Estimates, from a fitted model

For SmTeBr, the room-temperature ML-estimated formation enthalpy is -1.9 eV/atom.
Key facts about HoCuW1.96Ti0.04O8
• ML-estimated average volume per atom: 12.2 Å³
For comparison, Sc2FeB2Co5 has an ML-estimated bulk modulus B of 181 GPa.
At ambient conditions the ML-estimated elastic constant C44 of KRb2WBr7 is 3.96 GPa.